Approximate values: calculated results with some random noise added.

Applied to vanadium migration by the vacancy mechanism in Ag (Fm-3m, fcc, on Ag's site, paired with a vacancy of Ag), approximate DFT-r2SCAN gives the energy of vacancy formation as 0.88 eV.
We report the approximate DFT-r2SCAN energy of vacancy formation for diffusion of W-site Re via W vacancies in bcc tungsten (remark: The final single points moved r2SCAN's barrier by +0.27 eV, so it depends on the k-points, or on which electronic state a run finds) as 4.19 eV.
Note on diffusion of Nb-site Mo via Nb vacancies in bcc niobium: energy of vacancy formation with approximate DFT-r2SCAN is 2.85 eV.
Density functional theory with approximate DFT-r2SCAN puts the energy of vacancy formation for diffusion of Ag-site Zn via Ag vacancies in fcc silver at 0.94 eV.
The approximate DFT-r2SCAN energy of vacancy formation for Au migration by the vacancy mechanism in Ag (Fm-3m, fcc, on Ag's site, paired with a vacancy of Ag) is 0.9 eV.
With exchange and correlation described by approximate DFT-r2SCAN, the energy of vacancy formation for Pt migration by the vacancy mechanism in Mo (Im-3m, bcc, on Mo's site, paired with a vacancy of Mo) is 2.9 eV.
For the energy of vacancy formation for Co migration by the vacancy mechanism in Rh (Fm-3m, fcc, on Rh's site, paired with a vacancy of Rh), the approximate DFT-r2SCAN value is 2.40 eV.
Checked the approximate DFT-r2SCAN energy of vacancy formation for diffusion of Ru-site Si via Ru vacancies in hcp ruthenium and got about 2.59 eV.
If you need the energy of vacancy formation for Mo migration by the vacancy mechanism in Ta (Im-3m, bcc, on Ta's site, paired with a vacancy of Ta), approximate DFT-r2SCAN gives 3.1 eV.
If you need the energy of vacancy formation for diffusion of Nb-site Cr via Nb vacancies in bcc niobium, approximate DFT-r2SCAN gives 2.94 eV.
